Estimates for ideal, clean interfaces

ML-r²SCAN+rVV10 run on Pnma Sb2Se3(100) on Cmcm BaZnOS(010) finished: work per unit area to separate the interface into two free surfaces = 0.35 J/m^2
ML-r²SCAN+rVV10 run on HfH2(101) [I4/mmm] covered by WSi2(101) [I4/mmm] finished: work per unit area to separate the interface into two free surfaces = 2.93 J/m^2
ML-r²SCAN+rVV10 run on Pnma NiSi(011) on P-3m1 Sc2C(01-11) finished: work per unit area to separate the interface into two free surfaces = 3.23 J/m^2
ML-r²SCAN+rVV10 run on YF3(010) [Pnma] covered by Sc2C(01-11) [P-3m1] (remark: this method failed a lab check: work of separation) finished: work per unit area to separate the interface into two free surfaces = 0.82 J/m^2
ML-r²SCAN+rVV10 run on Rh(001) on a TiAl-terminated Ti3AlC(001) (antiperovskite structure) substrate (remark: this method has passed no lab check, and failed one on pairs that react) finished: reversible work per unit area to separate the interface into two free surfaces = 5.11 J/m^2
ML-r²SCAN+rVV10 run on RbCaF3(110) [Pm-3m] covered by CdZnTe2(100) [P-4m2] [zincblende (110)] finished: work per unit area to separate the interface into two free surfaces = 0.68 J/m^2
ML-r²SCAN+rVV10 run on Ti(0001) on a BN(110) (zinc blende structure) substrate (remark: this method failed its lab check) finished: reversible work per unit area to separate the interface into two free surfaces = 3.65 J/m^2
ML-r²SCAN+rVV10 run on P42/mnm ZnF2(100) on R-3m RbLuSe2(10-14) finished: work per unit area to separate the interface into two free surfaces = 0.83 J/m^2
ML-r²SCAN+rVV10 run on Ce(111) on Sc-ended ScB2(11−21) (aluminium diboride structure) (remark: this method has passed no lab check, and failed one on pairs that react) finished: reversible work per unit area to separate the interface into two free surfaces = 2.12 J/m^2
ML-r²SCAN+rVV10 run on AgScSe2(10-10) [P-3m1] covered by Mg(10-11) [P63/mmc] (remark: this method failed a lab check: work of separation) finished: work per unit area to separate the interface into two free surfaces = 1.29 J/m^2
ML-r²SCAN+rVV10 run on NiSb(10-11) [P63/mmc] covered by LaH2(110) [Fm-3m] finished: work per unit area to separate the interface into two free surfaces = 1.78 J/m^2
ML-r²SCAN+rVV10 run on 4H SiC(0001)A covered by Ta3AlC2(0001) [P63/mmc] (remark: this method failed a lab check: work of separation) finished: work per unit area to separate the interface into two free surfaces = 5.38 J/m^2